Read every value below as a machine-learned estimate of what the stated method would give, not as a calculation or measurement. Some random noise has been added.

In the case of the interface between Rh(111) and LaPO4(010) (monazite structure) containing 5.8 atoms of Cl per square nanometre (remark: this method failed a lab check: a work of adhesion's change between two substrates), the relaxed separation work from ML-predicted r2SCAN+rVV10 is 0.5 J/m2.
The short answer is that the ML-predicted r2SCAN+rVV10 relaxed work of adhesion for Mo(110) on Co-terminated CoSi(111) (FeSi structure) with a sheet density of 5.0e14 O atoms per cm² trapped beneath the film (remark: this method has passed no lab check, and failed one on pairs that react) is 2.3 J/m2.
Using ML-predicted r2SCAN+rVV10, we find that the work of separation for the Zn(0001)-on-MoSi2(110) (molybdenum disilicide structure) interface carrying a sheet density of 4.2e14 B atoms per cm² (remark: this method has passed no lab check, and failed one on pairs that react) is 2.04 J/m2.
With the ML-predicted r2SCAN+rVV10 functional, the relaxed work of separation for the Pd(001)/PtCoO2(01-12) (delafossite structure) junction incorporating an amount of N equivalent to 0.89 ML (remark: this method has passed no lab check, and failed one on pairs that react) works out to about 0.4 J/m2.
For the work of separation for Al(001) bonded to Mo2C(110) (ζ-Fe2N structure) with an amount of Cl equivalent to 1/3 ML in between (remark: not checked against measurements), the ML-predicted r2SCAN value is about 1.0 J/m2.
The ML-predicted r2SCAN+rVV10 prediction for the film-substrate work of separation (including relaxation, with the impurity remaining on the surface where it is more stable) of the Nb(110)-on-YF3(010) (β-YF3 structure) interface carrying a sheet density of 7.2e14 S atoms per cm² (remark: this method failed a lab check: a work of adhesion's change between two substrates) is 0.5 J/m2.
Within ML-predicted r2SCAN+rVV10, the relaxed work of separation (impurity left on the energetically preferred surface) for a film of Al(001) on MgB2(10-11) (aluminium diboride structure) with a sheet density of 1.0e15 F atoms per cm² at the interface (remark: this method has passed no lab check, and failed one on pairs that react) comes to 1.1 J/m2.
Within the ML-predicted r2SCAN approximation, the relaxed separation energy per unit area for AlF3(11-20) (rhombohedral trifluoride structure) covered first with Al at a coverage of 0.21 ML and then with Zn(0001) (remark: not checked against measurements) takes the value 0.50 J/m2.
System: the Ta(110)/ZrN(001) (rock salt structure) boundary decorated with N at a dose of 6.7e14 cm^-2 (remark: this method has passed no lab check, and failed one on pairs that react); functional: ML-predicted r2SCAN+rVV10; relaxed interfacial work of separation: about 2.3 J/m2.
Question: For Ru(0001) in contact with ZrO2(-111) (baddeleyite structure) across an interface containing O at a dose of 1.4e15 cm^-2 (remark: not checked against measurements), what is the relaxed work of separation (cost per unit area of detaching the film, with the impurity on the more favourable face) in ML-predicted r2SCAN? Answer: 0.21 J/m2.
For the Ag(111)/ZrO2(001) (tetragonal zirconia structure) stack with S impurities at 1.4e15 cm⁻² between the layers (remark: this method failed a lab check: a work of adhesion's change between two substrates), ML-predicted r2SCAN+rVV10 gives the relaxed separation work (lower of the values for leaving the impurity on the film or on the substrate) as 0.4 J/m2.
In the ML-predicted r2SCAN+rVV10 description of the Au(111)/TaSi2(11-21) (C40 structure) interface with a sheet density of 1.3e15 H atoms per cm² (remark: this method has passed no lab check, and failed one on pairs that react), the relaxed separation work is 1.30 J/m2.
We report the ML-predicted r2SCAN+rVV10 interfacial work of separation (both surfaces relaxed, impurity retained by the one that binds it more strongly) for an overlayer of Rh(001) on PtCoO2(01-12) (delafossite structure) with B at 8.1 atoms per nm² at the buried interface (remark: this method has passed no lab check, and failed one on pairs that react) as 2.7 J/m2.
We report the ML-predicted r2SCAN interfacial work of separation for Au(111) on Ti-terminated Ti2SC(0001) (211 MAX structure) with N at a dose of 1.3e15 cm^-2 where the two meet (remark: not checked against measurements) as about 0.2 J/m2.
The ML-predicted r2SCAN+rVV10 functional places the relaxed separation energy per unit area for a film of Cu(001) on SiO2(101) (α-cristobalite structure) with C at an areal density of 4.9 nm^-2 at the interface (remark: this method failed a lab check: a work of adhesion's change between two substrates) at 0.4 J/m2.
System: the Pd(111)/CaO(110) (rock salt structure) boundary decorated with 12.4 S atoms per square nanometre (remark: not checked against measurements); functional: ML-predicted r2SCAN; relaxed interfacial work of separation: 0.9 J/m2.
